ML-r2SCAN gives KCa3InS3 (Pban) a modulus of rigidity of 22 GPa. ML-r2SCAN gives Sc4ZrRu5 (P4/mmm) a modulus of rigidity of 68 GPa.